Learned estimates of DFT results for possibly hypothetical materials (not first-principles results):

Crystal & Functional & Remark & Predicted Tauc gap energy ET [eV] \\
\hline
glassy Si₀.₆₅P₀.₁₅Ta₀.₁₃Al₀.₀₇O₂.₁ & ML-r2SCAN with HSE06's shift & a learned potential made the glass; this method failed a lab check & 5.49 \\
glassy Zr₀.₆₇Ti₀.₁₃Al₀.₁₂Y₀.₀₈O₁.₉ & ML-r2SCAN with HSE06's shift & a learned potential made the glass; this method failed a lab check & 4.52 \\
glassy Te₀.₄₄S₀.₄₂Ge₀.₀₈Si₀.₀₆ & ML-r2SCAN with HSE06's shift & a learned potential made the glass; this method failed a lab check & 0.83 \\
amorphous Si38Zn28Ga21Ge13 oxide & ML-r2SCAN with HSE06's shift & a learned potential made the glass; this method failed a lab check & 4.17 \\
amorphous Sc61La39 oxide & ML-r2SCAN with HSE06's shift & a learned potential made the glass; this method failed a lab check & 5.27 \\
glassy Ta₀.₇₉Ba₀.₂₁O₂.₁₉ & ML-r2SCAN with HSE06's shift & a learned potential made the glass; this method failed a lab check & 4.79 \\
glassy silicon aluminum oxynitride (Al/(Si+Al) = 0.23, N/(N+O) = 0.43) & ML-r2SCAN with HSE06's shift & a learned potential made the glass; this method failed a lab check & 5.34 \\
glassy Al₀.₄₄Zr₀.₄₂Hf₀.₁₄O₁.₇₈ & ML-r2SCAN with HSE06's shift & a learned potential made the glass; this method failed a lab check & 5.38 \\
amorphous Ta82La11Ba7 oxide & ML-r2SCAN with HSE06's shift & a learned potential made the glass; this method failed a lab check & 4.75 \\
glassy Te₀.₆₈Ba₀.₃₂ & ML-r2SCAN with HSE06's shift & a learned potential made the glass; this method failed a lab check & 1.52 \\
glassy Se₀.₄₈Sb₀.₄Ge₀.₁₂ & ML-r2SCAN with HSE06's shift & a learned potential made the glass; this method failed a lab check & 0.83 \\
amorphous Si71Ga16Al13 oxynitride with 32% N & ML-r2SCAN with HSE06's shift & a learned potential made the glass; this method failed a lab check & 4.86 \\
glassy Te₀.₃₃Ge₀.₂₇Se₀.₂₃S₀.₁₇ & ML-r2SCAN with HSE06's shift & a learned potential made the glass; this method failed a lab check & 1.01 \\
glassy Te₀.₅₁Sb₀.₂₁Ge₀.₁₅Se₀.₁₃ & ML-r2SCAN with HSE06's shift & a learned potential made the glass; this method failed a lab check & 0.71 \\
amorphous Sb71Ga16Mg8W5 oxide & ML-r2SCAN with HSE06's shift & a learned potential made the glass; this method failed a lab check & 3.14 \\
glassy Si₀.₆₂Sn₀.₃₈O₂ & ML-r2SCAN with HSE06's shift & a learned potential made the glass; this method failed a lab check & 3.96 \\